- zirconium titanium oxide Zr2TiO6 in P21/c, (11-3) surface: ML-r2SCAN meta-GGA E_vac − E_VBM 7.05 eV
- gold aluminum tungsten oxide AuAlWO6 in P1, (11-1) surface: ML-r²SCAN+rVV10 E_vac − E_VBM 7.66 eV
- B4COCl6(210) surface in Pnma: ML-r2SCAN meta-GGA E_vac − E_VBM 7.26 eV
- SrGe(PO4)2(100) surface in C2/m: ML-r2SCAN meta-GGA E_vac − E_VBM 8.31 eV
- Ba3O2(O2) in Pnnm, (110) surface: ML-r2SCAN meta-GGA E_vac − E_VBM 2.96 eV
- SrRhTeO6(11-22) surface in P312: ML-r2SCAN meta-GGA E_vac − E_VBM 5.52 eV
- vanadium niobium nitride VNb2N5 in Cmc21, (110) surface: ML-r2SCAN meta-GGA E_vac − E_VBM 5.83 eV
- barium bismuth vanadium oxide Ba2BiV3O11 in P-1, (001) surface: ML-r²SCAN+U E_vac − E_VBM 6.22 eV